Approximate values: calculated results with some random noise added.

For Ge on Ga's site next to Mg on Ga's site in beta-Ga2O3 (C2/m), the binding energy of the complex (positive = bound) for (Ge_{Ga}-Mg_{Ga})⁺ formed from Ge_{Ga}⁺ + Mg_{Ga}⁰ at the approximate PBE0 level of theory is about 0.29 eV.
Note that the approximate r2SCAN+rVV10 with HSE06 band edges n-type Schottky barrier height for a film of Ga(010) on SrO-terminated SrTiO3(001) is 1.04 eV.
Approximate HSE06 puts the binding energy of the complex (positive = bound) for neutral pair from neutral constituents for the H_{i}–Ti_{Mg} complex in rock-salt MgO at about 2.60 eV.
In this work, the lowest energy found at a separation of 4.61 Å relative to the nearest-neighbor pair (charge state +1) for the W_{Mo}–Cl_{S} complex in molybdenite (MoS2) (P63/mmc) at the approximate r2SCAN level is about -0.22 eV.
In the case of rhombohedral LiNbO3(11-20) covered by rhombohedral KLaTe2(10-11), the valence band offset (KLaTe2 relative to LiNbO3) from approximate r2SCAN+rVV10 with HSE06 band edges is 3.67 eV.
For Fe3Y/amorphous Al2O3 (remark: a learned potential made the glass), the work of adhesion Wad for rigid separation expected from approximate r2SCAN is 2.91 J m⁻².
The interfacial segregation energy (Si bulk reference) for the Si0.75Ge0.25/Si(110) interface containing Cl interstitials (0.6×10¹⁴/cm²) (remark: the alloy is an ordered stand-in), according to approximate r2SCAN, is -0.15 eV.
At the approximate HSE06 level, the migration energy (Em) for three-dimensional transport for Pt migration by the interstitial mechanism in InGaAs2 (P-4m2, ordered zinc-blende, charge 0) is 0.79 eV.
Our approximate HSE06 estimate of the interfacial segregation energy (Ge bulk reference) for Be_Ge at the GaAs/Ge(001) heterointerface (1.55×10¹⁴/cm²) is about -0.6 eV.
The short answer is that the approximate HSE06 binding energy of the complex (positive = bound) for Fermi energy at mid-gap for the V_{N}–Be_{B} complex in h-BN is 3.54 eV.
Density functional theory with approximate r2SCAN puts the interfacial segregation energy (Ge bulk reference) for Cu as an interstitial at the interface of Si0.5Ge0.5 on Ge(001) (1.55×10¹⁴ per cm²) (remark: another sort of site lies lower; the alloy is an ordered stand-in) at -0.39 eV.
Using approximate PBE0, we find that the transition level (0/2-) above Ev for Sr on Hf's site next to Zr on Hf's site in HfO2 (Pca21) is about 1.4 eV.
